Properties predicted by machine learning for real and hypothetical materials (not simulated directly):

SrPd₂Al₃ in #191 by ML-DFT (r2SCAN) → solar energy absorption of an opaque layer 32.6 %
RhAu₅Zn₄ in #123 by ML-DFT (r2SCAN) → solar energy absorption of an opaque layer 23.9 %
filled skutterudite BaFe₄As₁₂ by ML-DFT (r2SCAN) → solar energy absorption of an opaque layer 53.5 %
Y₂SnS in #141 by ML-r2SCAN+rVV10 → solar energy absorption of an opaque layer 57.6 %
SrCaGdSi₂Pd₆ in #99 by ML-DFT (r2SCAN) → solar energy absorption of an opaque layer 40.6 %
Ca₃Co₂Cu₁₀Si₆Rh₃ in #47 by ML-DFT (r2SCAN) → solar energy absorption of an opaque layer 39.9 %
Sr₂Mg₆Zn in #12 by ML-DFT (r2SCAN) → solar energy absorption of an opaque layer 23.2 %
SrMgSc₆N₄ in #156 by ML-DFT (r2SCAN) → solar energy absorption of an opaque layer 52.2 %
Pt2SnSi in Pmmn by ML-DFT (r2SCAN) → solar energy absorption of an opaque layer 35.8 %
Zr₂Mn₄AlAg₈ in #191 by ML-DFT (r2SCAN) → solar energy absorption of an opaque layer 37.0 %
Y₃In₃Al₂ in #63 by ML-DFT (r2SCAN) → solar energy absorption of an opaque layer 44.7 %
ScTa₄Fe₅ in #123 by ML-DFT (r2SCAN) → solar energy absorption of an opaque layer 43.9 %
LuMnGe₂ in #55 by ML-r2SCAN+rVV10 → solar energy absorption of an opaque layer 48.6 %
Y₂CuIn in #123 by ML-DFT (r2SCAN) → solar energy absorption of an opaque layer 46.6 %
Ta₅CrRe₆ in #65 by ML-DFT (r2SCAN) → solar energy absorption of an opaque layer 40.9 %
La2Ru3Al5 in Ibam by ML-DFT (r2SCAN) → solar energy absorption of an opaque layer 46.0 %